Estimated by a model fitted to DFT

P63/mmc Ti3Al(0001) on I-42d CuAlSe2(103) / ML-predicted r2SCAN+rVV10 (remark: this method failed a lab check: work of separation) / ideal work of separation (W_sep) 2.29 J/m^2
orthorhombic AuSn4(001)/cubic Nb(110) stack / ML-predicted r2SCAN+rVV10 / ideal work of separation (W_sep) 2.77 J/m^2
P-3m1 TiSe2(0001) on P-3m1 MgBr2(0001) / ML-predicted r2SCAN+rVV10 (remark: this method failed a lab check: work of separation) / ideal work of separation (W_sep) 0.23 J/m^2
hexagonal ThNi2(0001)/trigonal Ag2F(10-10) stack / ML-predicted r2SCAN+rVV10 / ideal work of separation (W_sep) 3.59 J/m^2
P2/c ZnWO4(110) on P-6c2 BaTiSi3O9(0001) / ML-predicted r2SCAN+rVV10 / ideal work of separation (W_sep) 1.55 J/m^2
cubic LaCd(111)/cubic Ir(111) stack / ML-predicted r2SCAN+rVV10 / ideal work of separation (W_sep) 3.42 J/m^2
Zr(0001) on ZrO2(101) (tetragonal zirconia type) / ML-predicted r2SCAN+rVV10 (remark: this method failed a lab check: a work of adhesion's change between two substrates) / separation work 2.23 J/m^2
monoclinic Nb2Se(001)/tetragonal Ta4N5(001) stack / ML-predicted r2SCAN+rVV10 / ideal work of separation (W_sep) 1.46 J/m^2
C2/m CoGe(001) on Pm-3m YAg(100) / ML-predicted r2SCAN+rVV10 / ideal work of separation (W_sep) 3.99 J/m^2
orthorhombic YGe(001)/tetragonal CaWO4(101) stack / ML-predicted r2SCAN+rVV10 (remark: this method failed a lab check: work of separation) / ideal work of separation (W_sep) 0.95 J/m^2
cubic YMg(100)/orthorhombic ZrPtGe(001) stack / ML-predicted r2SCAN+rVV10 / ideal work of separation (W_sep) 3.95 J/m^2
cubic Li2Se(111)/cubic Li2S(111) stack / ML-predicted r2SCAN+rVV10 / ideal work of separation (W_sep) 0.91 J/m^2
cubic Co2FeAl(110)/tetragonal Bi2O2Te(112) stack / ML-predicted r2SCAN+rVV10 (remark: this method failed a lab check: work of separation) / ideal work of separation (W_sep) 1.49 J/m^2
I4/mcm Co2B(211) on P63/mcm Mn5Ge3(10-10) / ML-predicted r2SCAN+rVV10 / ideal work of separation (W_sep) 3.35 J/m^2
cubic Ca(110)/cubic CsCl(110) stack / ML-predicted r2SCAN+rVV10 (remark: this method failed a lab check: work of separation) / ideal work of separation (W_sep) 0.58 J/m^2
orthorhombic GeSe(100)/trigonal CaI2(0001) stack / ML-predicted r2SCAN+rVV10 / ideal work of separation (W_sep) 0.21 J/m^2